| compound | space group | case | method | remark | result |
|---|---|---|---|---|---|
| hexagonal Nb4AlC3 (0001) on a cubic LiCl (100) substrate | - | - | ML-r2SCAN+rVV10 | this method failed a lab check | W_sep 0.6 J m⁻² |
| ScN2O4·2H2O | C2/c | - | ML-r2SCAN+rVV10 | - | mh* 12 mₑ |
| strontium yttrium protactinium arsenide (Sr2YPaAs4) | P2/m | (111) surface plane | ML-r2SCAN+rVV10 | - | ionization potential 4.0 eV |
| Ba3NiCu2 | Cmcm | - | ML-r²SCAN | - | Drude plasma energy ħΩ_p 2.2 eV |
| In0.0625Ga0.9375As0.625P0.375/Al0.9375In0.0625P heterostructure on a (001) GaAs0.3125P0.6875 substrate | - | - | ML-HSE06 with spin–orbit coupling | this method failed a lab check | ΔEc (second layer relative to the first layer) -0.5 eV |
| BaInAlTiO6 | F-43m | - | ML-HSE | - | optical dielectric constant 4.5 |
| Ni (001)/Ti-terminated 211 MAX-type Ti2AlN (0001) stack | - | - | ML-r2SCAN+rVV10 | this method failed a lab check | W_sep 5.8 J m⁻² |
| CuZn (110)/β-YF3-type YF3 (010) stack | - | - | ML-r2SCAN+rVV10 | this method failed a lab check | W_sep 0.3 J m⁻² |
| a-Si0.69Ta0.27Al0.04O1.19N0.61 | - | - | ML-r²SCAN | a learned potential made the glass | formation energy per atom -2.2 eV per atom |
| Sr5Ca3Mg12Zn9Ga5 | P3m1 | - | ML-r²SCAN | - | predicted band-gap energy 0.0 eV |
| tetragonal Pt3Ge (101) on a cubic LaAlO3 (110) substrate | - | - | ML-r2SCAN+rVV10 | this method failed a lab check | W_sep 1.4 J m⁻² |
| Y24MgTi2Ga3Bi9Se16 | P4/mmm | - | ML-r²SCAN | - | rigidity modulus 41 GPa |
| Ge2Se5 | I41cd | point defect Ge_Se | ML-HSE | further charges may be stable | charge-state transition level (−/0) referenced to the VBM 1.6 eV |
| β-Ga0.5Al1.5O3/β-In0.5Al0.5GaO3 heterostructure on a (−201) β-AlIn0.25Ga0.75O3 substrate | - | - | an ML model of a dielectric-dependent hybrid with spin–orbit coupling | this method failed a lab check | ΔEc (second layer relative to the first layer) -1.1 eV |
| sodium iridium silicide (NaIr2Si2) | I4/mmm | (001) surface plane | ML-RPBE | - | Ead of N using RPBE 0.7 eV |
| orthorhombic Hf3AlN (010) on a cubic ZrB12 (111) substrate | - | - | ML-r2SCAN+rVV10 | this method failed a lab check | W_sep 6.5 J m⁻² |
| Ra3Sb2O8 | R-3m | - | ML-r²SCAN | - | conduction-band effective mass 0.4 mₑ |
| yttrium magnesium iron fluoride (Y2Mg2FeF12) | P-4m2 | - | ML-r2SCAN+U | - | ΔEf -3.9 eV per atom |
| GaRe6Ir3OsRu | P-3m1 | - | ML-r²SCAN | - | rigidity modulus 188 GPa |
| Ag3AsS4 | I4mm | - | ML-HSE | - | static εr 10 |
| CaSr2La6 intermetallic | P6/mmm | - | ML-r²SCAN | - | ΔEf 0.1 eV per atom |
| hexagonal Pr (0001) contact to orthorhombic MgGeN2 (010) | - | - | ML-r2SCAN+rVV10 with HSE06 band edges | this method failed a lab check; 4f levels left out | Schottky barrier to the conduction band 1.6 eV |
| β-Al1.5In0.25Ga0.25O3/β-Al0.5In0.25Ga1.25O3 heterostructure on a (001) β-Ga2O3 substrate | - | - | an ML model of a dielectric-dependent hybrid with spin–orbit coupling | this method failed a lab check | ΔEv (first layer relative to the second layer) -0.4 eV |
| cubic CdTe (110)/cubic CsBr (110) heterostructure, fit 2 | - | - | ML-r2SCAN+rVV10 with HSE06 band edges | - | ΔEv (film relative to the substrate) 1.8 eV |